Estimated by a model fitted to DFT

P4/mmm MnPt(101) on R-3m NaLuS2(0001) by ML-estimated r²SCAN+rVV10 (remark: this method failed a lab check: work of separation) -> work of separation 0.44 J/m2
Pm-3m ThTe(111) on Fm-3m Na2Se(111) by ML-estimated r²SCAN+rVV10 (remark: this method failed a lab check: work of separation) -> work of separation 0.62 J/m2
YGe(001) (Cmcm)/Cu3NbSe4(110) (P-43m) junction by ML-estimated r²SCAN+rVV10 (remark: this method failed a lab check: work of separation) -> work of separation 1.33 J/m2
La4Ti3O12(10-14) (R-3)/CaGe2O5(10-1) (P-1) junction by ML-estimated r²SCAN+rVV10 -> work of separation 1.29 J/m2
NiB(010) (Cmcm)/Zr(10-10) (P63/mmc) junction by ML-estimated r²SCAN+rVV10 -> work of separation 3.81 J/m2
I4/mcm Ta5Ge3(101) on Im-3m Na(111) by ML-estimated r²SCAN+rVV10 -> work of separation 1.35 J/m2
V(110) (Im-3m)/HfSe3(001) (P21/m) junction by ML-estimated r²SCAN+rVV10 (remark: this method failed a lab check: work of separation) -> work of separation 2.58 J/m2
P21 HfZrO4(10-2) [ferroelectric hafnia (210)] on Pna21 CdP2(100) by ML-estimated r²SCAN+rVV10 -> work of separation 1.17 J/m2